| Formula | Space group | Functional | Bulk modulus [GPa] |
|---|---|---|---|
| Ca4La6IrPd39Ga10 | Pmmm | ML-DFT (r2SCAN) | 128 |